ML-r2SCAN predicts that VAu4Zn (C2/m) has an elastic constant (C44) of 53.9 GPa.

ML-r2SCAN+rVV10 predicts that Sc2BiTe (R-3m) has an elastic constant (C44) of 53.3 GPa.

ML-r2SCAN gives Ac2Al3Zr4 (Cmce) an elastic constant (C44) of 38.5 GPa.

ML-r2SCAN gives Sc4Mn2Ni2AgPd (P-3m1) an elastic constant (C44) of 37.0 GPa.

ML-r2SCAN gives Pd5Au4Ag (P4/mmm) an elastic constant (C44) of 68.5 GPa.

ML-r2SCAN+rVV10 gives Ra3Te2 (R-3m) an elastic constant (C44) of 11.3 GPa.

ML-r2SCAN gives Sc6PdSn2S3 (Cmcm) an elastic constant (C44) of 41.6 GPa.

ML-r2SCAN+rVV10 predicts that ordered Y4Te2Se0.5S0.5P (Cm) has an elastic constant (C44) of 63.3 GPa.

ML-r2SCAN+U+rVV10 predicts that AcCaF2 (R-3m) has an elastic constant (C44) of 25.5 GPa.

ML-r2SCAN gives Pt2GaAu (P4/mmm) an elastic constant (C44) of 55.8 GPa.

ML-r2SCAN predicts that HfRuPtAl (I-4m2) has an elastic constant (C44) of 105.6 GPa.

ML-r2SCAN predicts that Hf5SnSb2As4 (R-3m) has an elastic constant (C44) of 43.3 GPa.